Estimates from a network trained on simulations for materials that may not exist (not first-principles results):

At the ML-r2SCAN level, Al2 Ge1 Mg1 O6(10-11) [R-3] shows a valence band maximum below the vacuum level of 7.2 eV.
According to ML-r2SCAN, Ga1 O6 Ra2 Sb1 [Fm-3m] (remark: without LO-TO splitting) has an ω_max(Γ) of 673 cm-1.
At the ML-r2SCAN level, a neutral aluminum vacancy defect in Al4 Co5 [I4/m] (Al-rich) shows a formation energy of 2.8 eV.
According to ML-RPBE, C1 Sc2 Tl1(20-21) [P63/mmc] has a DFT-RPBE adsorption energy E_ads of H of -0.8 eV.
At the ML-r²SCAN+rVV10 level, rhombohedral LaCuO2(01-12) on an orthorhombic SrSnO3(010) substrate (remark: this method failed a lab check) shows an interfacial work of separation of 1.7 J m⁻².
According to ML-r²SCAN+rVV10, an Ag(111) coating on MgWO4(010) (remark: this method failed a lab check) has an interfacial work of separation of 0.5 J m⁻².
At the ML-r²SCAN+rVV10 level, Ba1 Bi2 Te4 [I-42d] shows a shear modulus μ of 15 GPa.
According to ML-HSE06, O6 Sb2 Te1 [C2/c] has an ε∞ of 4.5.
At the ML model of the study of a defect (r²SCAN, against HSE06's band edges) level, Ga on Si's site in CdZnSi2As4 [I-4] (remark: further charges may be stable) shows a defect formation energy for a midgap Fermi level, minimized over the allowed atomic chemical potentials of -0.1 eV.
At the ML-r²SCAN+rVV10 level, CoNb4Se4 [Pbam] shows a formation enthalpy of -0.8 eV per atom.
According to ML-HSE06, Hf8 O37 S1 Zr12 [P1] (remark: without LO-TO splitting) has an ω_max(Γ) of 779 cm-1.
According to ML-r2SCAN, BaFeON [Pca21] has a shear modulus μ of 36 GPa.